Surrogate-model predictions

1. alpha-Al2O3 (R-3c), complex of B on the Al sublattice and B substituting for Al at nearest-neighbour separation: ML-predicted HSE06 binding energy (positive if they attract) (B_Al(-2) + B_Al(-1) → B_Al–B_Al(-3)) 1.73 eV